ML-r²SCAN predicts that Y₂Si₃P₃IrRh (space group P2₁/m) has an average sound velocity of 3.52 km/s.

ML-r²SCAN predicts that Y₄AsGe₂ (space group Cmcm) has an average sound velocity of 3.19 km/s.

ML-r²SCAN predicts that ZrTiV₂SiPt (space group Pnma) has an average sound velocity of 3.66 km/s.

ML-r²SCAN+U gives Ba2UAsO6 (space group I4/mmm) an average sound velocity of 3.08 km/s.